Surrogate-model predictions (not simulated directly).

With ML-r²SCAN, we obtain for orthorhombic AuHgScCa (Amm2, No. 38) an incompressibility of 65 GPa.

With ML-r2SCAN+U, we obtain for triclinic LiFeSeO4F (P1, No. 1) an incompressibility of 57 GPa.

Calculations on trigonal Bi6SnCd7ZnO4 (P3, No. 143) with ML-r²SCAN yield an incompressibility of 44 GPa.

With ML-r²SCAN, we obtain for monoclinic V2AuO6 (C2/c, No. 15) an incompressibility of 34 GPa.

With ML-r²SCAN, we obtain for monoclinic InV3Ag4Ba2 (Pc, No. 7) an incompressibility of 51 GPa.

Calculations on tetragonal Rh2FeAgO5 (I41/amd, No. 141) with ML-r2SCAN+U yield an incompressibility of 177 GPa.

With ML-r²SCAN, we obtain for tetragonal Au2CaO6 (P4/nmm, No. 129) an incompressibility of 76 GPa.

With ML-r²SCAN, we obtain for orthorhombic Nb6VZr (Amm2, No. 38) an incompressibility of 148 GPa.